Machine-learning estimates, not calculations

[ML-r2SCAN+rVV10] Al(111)–rock salt-structured TiN(110) interface (remark: this method has passed no lab check, and failed one on pairs that react): ideal work of separation = 2.82 J/m2
[ML-r2SCAN+rVV10] P63/mmc V2AlC(0001) on Cmcm Zr3AlN(001): ideal work of separation = 3.88 J/m2
[ML-r2SCAN+rVV10] rhombohedral KLaTe2(0001) on a L-Mg2NF(001) substrate: ideal work of separation = 0.32 J/m2
[ML-r2SCAN+rVV10] P4/mmm PdHg(101) on P63/mmc Mo2GaC(0001): ideal work of separation = 3.42 J/m2
[ML-r2SCAN+rVV10] orthorhombic IrSi(010) on a trigonal Ag2F(01-11) substrate: ideal work of separation = 2.04 J/m2
[ML-r2SCAN+rVV10] rhombohedral LaCuO2(01-12) on a chalcopyrite MgGeAs2(100) substrate: ideal work of separation = 1.06 J/m2
[ML-r2SCAN+rVV10] orthorhombic FeB(001) on a β′-TaRu(101) substrate: ideal work of separation = 4.23 J/m2
[ML-r2SCAN+rVV10] F-43m NiMnSb(111) on Fm-3m BaF2(111) (remark: this method failed a lab check: work of separation): ideal work of separation = 1.32 J/m2
[ML-r2SCAN+rVV10] I4/mmm TaNi2(001) on Pm-3m Sr3SnO(100): ideal work of separation = 2.33 J/m2
[ML-r2SCAN+rVV10] cubic HoTl(110) on a PuBr3-type DyCl3(001) substrate (remark: this method failed a lab check: work of separation): ideal work of separation = 1.02 J/m2
[ML-r2SCAN+rVV10] Sr(001) on ZrO2(001) (tetragonal zirconia structure) (remark: this method failed a lab check: a work of adhesion's change between two substrates): ideal work of separation = 1.17 J/m2
[ML-r2SCAN+rVV10] Fm-3m La(111) on Fm-3m Co(110): ideal work of separation = 3.74 J/m2
[ML-r2SCAN+rVV10] β-Mn-type Mo3Al2C(100) on a tetragonal HgI2(001) substrate (remark: this method failed a lab check: work of separation): ideal work of separation = 1.29 J/m2
[ML-r2SCAN+rVV10] MAX-phase Ti2AlN(0001) on a tetragonal CuAu(110) substrate: ideal work of separation = 4.43 J/m2
[ML-r2SCAN+rVV10] cubic ScPt3(100) on a cubic MgAl2O4(100) substrate (remark: this method failed a lab check: work of separation): ideal work of separation = 2.71 J/m2
[ML-r2SCAN+rVV10] Pm-3n V3Si(110) on I41md TaAs(101): ideal work of separation = 4.49 J/m2
[ML-r2SCAN+rVV10] hcp Lu(10-11) on a tetragonal TiSb2(101) substrate: ideal work of separation = 2.65 J/m2
[ML-r2SCAN+rVV10] orthorhombic K2PtS2(011) on a cubic PbS(100) substrate: ideal work of separation = 0.38 J/m2
[ML-r2SCAN+rVV10] Fm-3m ScB12(111) on Pm-3m PrHg(111): ideal work of separation = 3.42 J/m2
[ML-r2SCAN+rVV10] Ibam Ba2ZnAs2(010) on P42/mnm SnO2(110): ideal work of separation = 1.32 J/m2
[ML-r2SCAN+rVV10] trigonal Ho2O2Se(01-11) on a TiO2(100) [P4_2/mnm] substrate: ideal work of separation = 0.84 J/m2
[ML-r2SCAN+rVV10] orthorhombic V2B3(010) on a cubic CrN(100) substrate (remark: this method failed a lab check: work of separation): ideal work of separation = 4.47 J/m2
[ML-r2SCAN+rVV10] cubic Fe4N(110) on an orthorhombic Ta5B6(010) substrate: ideal work of separation = 5.43 J/m2
[ML-r2SCAN+rVV10] fcc Cu(110) on a tetragonal TiAl(001) substrate: ideal work of separation = 4.09 J/m2